{"compound": "Ba8RuTa15O48", "space_group": "P312", "method": "ML-HSE06", "predicted E_g [eV]": 3.26}
{"compound": "Sc4Ru7Sn6", "space_group": "Im-3m", "system": "neutral Sn vacancy, Sn-rich", "method": "ML-r2SCAN", "E_f [eV]": 2.84}
{"compound": "Zr5Au2", "space_group": "Cmmm", "system": "(061) surface", "method": "ML-r2SCAN", "surface energy per unit area [J/m2]": 1.71}
{"compound": "C13H12AgN3S2", "space_group": "P-1", "method": "ML-r2SCAN", "ε_∞ (r2SCAN)": 3.27}
{"compound": "C13H16N4O2", "space_group": "P-1", "method": "ML-HSE06", "predicted E_g [eV]": 3.73}
{"compound": "Nb5Si4", "space_group": "Pnma, #62", "system": "(001) slab", "method": "ML-RPBE", "adsorption energy of atomic sulfur at the GGA-RPBE level [eV]": -2.14}
{"compound": "ordered Cs0.5K0.5SrReO5", "space_group": "Cm, #8", "method": "ML-PBEsol", "K_0 [GPa]": 35.8}
{"compound": "amorphous Si76Mg13B11 oxide", "method": "ML-r2SCAN+rVV10", "remark": "a learned potential made the glass", "per-atom formation energy [eV atom⁻¹]": -2.91}
{"compound": "La7Th3SbPb2", "space_group": "P4, #75", "system": "(001) slab", "method": "ML-LDA", "E_vac − E_F [eV]": 3.13}
{"compound": "Si0.03125Ge0.96875/GaSb on In0.75Al0.25As(110)", "method": "ML-HSE06 + SOC", "remark": "this method failed a lab check", "conduction-band offset (GaSb minus Si0.03125Ge0.96875) [eV]": 0.89}
{"compound": "La3Ni4Te4", "space_group": "Immm, #71", "method": "ML-r2SCAN", "electron-phonon resistivity at 300 K [μΩ cm]": 120}
{"compound": "Al0.74Lu0.19Si0.07O1.535 glass", "method": "ML-r2SCAN", "remark": "a learned potential made the glass", "static relative permittivity": 9.3}
{"compound": "Sr2Bi2Te5", "space_group": "P-3m1, #164", "system": "(0001) slab", "method": "ML-r2SCAN+rVV10", "IP [eV]": 5.87}
{"compound": "bcc Hf", "system": "dilute limit of Sn doping", "method": "ML-r2SCAN", "enthalpy of dissolution of the solute from its elemental form [eV]": -0.94}
{"compound": "amorphous Ge33Ca56Se11", "method": "ML-r2SCAN+rVV10", "remark": "a learned potential made the glass", "elastic modulus [GPa]": 39.9}
{"compound": "ordered Ta2.5Nb0.5Fe", "space_group": "P-4m2, #115", "method": "ML-r2SCAN", "G-modulus [GPa]": 90}
{"compound": "Ca3Nb2GeO10", "space_group": "Cc, #9", "method": "ML-r2SCAN", "high-frequency dielectric constant": 4.24}
{"compound": "ML BiOBr in contact with NiSi2 (111)", "method": "ML-r2SCAN+rVV10", "unrelaxed W_sep [J/m2]": 0.27}
{"compound": "ML WSe2 in contact with Hf (10-10)", "method": "ML-r2SCAN+rVV10", "unrelaxed W_sep [J/m2]": 1.67}
{"compound": "Si0.71Ti0.29OxNy glass (N/(N+O) = 0.32)", "method": "ML-r2SCAN", "remark": "a learned potential made the glass", "ΔE_form [eV atom⁻¹]": -2.27}
{"compound": "Ga2Co13IrAu8", "space_group": "P1", "method": "ML-r2SCAN", "ω_p [eV]": 4.02}
{"compound": "Ti alloyed with Be (T = 650 K)", "method": "ML-r2SCAN", "intergranular segregation free energy [eV]": -0.38}
{"compound": "LiHg2AlSe2S2", "space_group": "P4/m", "method": "ML-HSE06", "predicted E_g [eV]": 2.09}
{"compound": "CsGaOBr2", "space_group": "Pbcm, #57", "system": "(010) slab", "method": "ML-r2SCAN", "IP [eV]": 6.46}